{"formula": "Zr7Sn8PbSe30", "sg": "P-1", "xc": "ML-HSE06", "predicted bandgap [eV]": 0.20}